Surrogate-model predictions

[ML-r2SCAN] YOF (R-3m), Fe migration by the vacancy mechanism, rhombohedral, on Y's site, paired with a vacancy of Y, charge -3: migration barrier = 2.95 eV